Estimates, from a fitted model

# ML-estimated band-gap energy [electron volts]; ML-estimated Debye temperature [K]
BrCdCeSe2: 2.00 190
Sn0.15Ba0.85PrCuS3: 2.09 270
AsCo3ISe4: 1.24 205
orthorhombic C2I5Tb4 (#71): 0.85 158
As2BCs3: 1.90 114
Ba3GeSb2Se8: 1.11 183
tetragonal B3KP2Se10 (#88): 2.53 177
HgSe0.2S0.8: 0.89 153
LiSbMoO6: 3.08 494
O8PrS4SbSr: 3.57 311
Ba3N2: 0.82 164
Cu3EuO12V4: 0.35 599
Ag2Ge0.9Sn0.1S2Se: 1.68 191
NaCeS2.9Se0.1: 2.08 252
Bi2SbBr3Cl6: 2.86 133
BiSBr0.59Cl0.41: 1.86 155
tetragonal AlSeSi (#129): 1.97 294
Zr2CoPd0.2Ni0.8Bi2: 0.32 282
CdMg9Sb8Sn: 0.69 223
Al0.46Ga0.54As0.556Sb0.444: 1.35 314
LiNb0.69Ta0.31O3: 3.91 513
AgS2Y: 2.59 244
trigonal Se0.9S0.1 (#152): 1.92 155
monoclinic Ge2Li6Se7 (#15): 2.36 247
Ag0.6Li0.4ZnPS4: 2.77 271
GeO: 1.97 380
Be0.4O0.6: 6.22 919
Hg3PSe4Cl: 2.29 141
As3F10Na: 5.85 224
LiNaSe3Zr: 1.91 233
Mo0.11W0.89S2: 2.09 264
LiInSe1.9O0.1: 2.55 225